Calculated results with some random noise added

crystal & space group & system & theory & E_mig within the (0 0 1) plane [eV] \\
\hline
rhombohedral yttrium oxyfluoride & R-3m, #166 & diffusion of interstitial Fe, 1+ charge state, unpaired electrons: 3 & approximate HSE06 & 2.4 \\